Output of a DFT surrogate for known or invented materials (not first-principles results).

With ML-r2SCAN, we obtain for Al<sub>3</sub>V<sub>7</sub>Co<sub>2</sub>Ni<sub>2</sub>Ge<sub>18</sub> in No. 163 (remark: probably metallic, and in good metals electrons carry most of the heat) a minimum lattice thermal conductivity of 1.2 W/(m K).

Calculations on C<sub>9</sub>H<sub>10</sub>Se<sub>2</sub>S in No. 2 with ML-r2SCAN+rVV10 yield a minimum lattice thermal conductivity of 0.71 W/(m K).

With ML-r2SCAN+U, we obtain for PbMg<sub>3</sub>V<sub>16</sub>O<sub>36</sub> in No. 79 a minimum lattice thermal conductivity of 1.3 W/(m K).

Calculations on 6H-perovskite Ba<sub>3</sub>YRu<sub>2</sub>O<sub>9</sub> with ML-r2SCAN yield a minimum lattice thermal conductivity of 1.1 W/(m K).

With ML-r2SCAN, we obtain for Sc<sub>9</sub>Ga<sub>8</sub>Sb<sub>4</sub> in No. 12 (remark: probably metallic, and in good metals electrons carry most of the heat) a minimum lattice thermal conductivity of 0.79 W/(m K).

Calculations on YAl3B8Pd3 in P6/mmm with ML-r2SCAN (remark: probably metallic, and in good metals electrons carry most of the heat) yield a minimum lattice thermal conductivity of 1.8 W/(m K).

With ML-r2SCAN, we obtain for CoZrRh2 in Fm-3m (remark: probably metallic, and in good metals electrons carry most of the heat) a minimum lattice thermal conductivity of 1.0 W/(m K).

Calculations on BaZn<sub>3</sub>O<sub>5</sub> in No. 63 with ML-r2SCAN+U yield a minimum lattice thermal conductivity of 1.1 W/(m K).

Calculations on Nb<sub>3</sub>Cr<sub>2</sub>Mn<sub>7</sub> in No. 166 with ML-r2SCAN (remark: probably metallic, and in good metals electrons carry most of the heat) yield a minimum lattice thermal conductivity of 1.2 W/(m K).

Calculations on AuGeSbP3 in Cm with ML-r2SCAN (remark: probably metallic, and in good metals electrons carry most of the heat) yield a minimum lattice thermal conductivity of 0.60 W/(m K).

Calculations on PtAu<sub>2</sub>SiTe<sub>4</sub> in No. 121 with ML-r2SCAN+rVV10 (remark: probably metallic, and in good metals electrons carry most of the heat) yield a minimum lattice thermal conductivity of 0.37 W/(m K).

With ML-r2SCAN+U, we obtain for FeZnV<sub>4</sub>O<sub>12</sub> in No. 5 a minimum lattice thermal conductivity of 1.0 W/(m K).

Calculations on La<sub>5</sub>Pt<sub>6</sub>Sn<sub>6</sub> in No. 229 with ML-r2SCAN (remark: probably metallic, and in good metals electrons carry most of the heat) yield a minimum lattice thermal conductivity of 0.53 W/(m K).

Calculations on Ca<sub>2</sub>PtPdAl<sub>4</sub> in No. 38 with ML-r2SCAN (remark: probably metallic, and in good metals electrons carry most of the heat) yield a minimum lattice thermal conductivity of 0.80 W/(m K).

Calculations on Ta4SI8O3 in Pnna with ML-r2SCAN+rVV10 yield a minimum lattice thermal conductivity of 0.35 W/(m K).

Calculations on La<sub>4</sub>Zn<sub>3</sub>Sn in No. 25 with ML-r2SCAN (remark: probably metallic, and in good metals electrons carry most of the heat) yield a minimum lattice thermal conductivity of 0.41 W/(m K).

Calculations on BaInGa2Sn in Imm2 with ML-r2SCAN (remark: probably metallic, and in good metals electrons carry most of the heat) yield a minimum lattice thermal conductivity of 0.42 W/(m K).

Calculations on Ca<sub>3</sub>La<sub>16</sub>Pt<sub>4</sub>N<sub>7</sub> in No. 6 with ML-r2SCAN (remark: probably metallic, and in good metals electrons carry most of the heat) yield a minimum lattice thermal conductivity of 0.45 W/(m K).

Calculations on Ca<sub>3</sub>SmRu<sub>2</sub>O<sub>9</sub> in No. 194 with ML-r2SCAN yield a minimum lattice thermal conductivity of 1.3 W/(m K).

With ML-r2SCAN, we obtain for La<sub>3</sub>Cu<sub>8</sub>Ga<sub>3</sub> in No. 12 (remark: probably metallic, and in good metals electrons carry most of the heat) a minimum lattice thermal conductivity of 0.66 W/(m K).

With ML-r2SCAN, we obtain for CdCo<sub>2</sub>Se<sub>4</sub> in No. 227 a minimum lattice thermal conductivity of 0.70 W/(m K).

Calculations on Mg6RuAl2 in P-62m with ML-r2SCAN (remark: probably metallic, and in good metals electrons carry most of the heat) yield a minimum lattice thermal conductivity of 1.0 W/(m K).

With ML-r2SCAN, we obtain for Dy2Ir2In in P4/mbm (remark: probably metallic, and in good metals electrons carry most of the heat) a minimum lattice thermal conductivity of 0.53 W/(m K).

Calculations on Na<sub>2</sub>GaAlTe<sub>4</sub> in No. 121 with ML-r2SCAN+rVV10 yield a minimum lattice thermal conductivity of 0.36 W/(m K).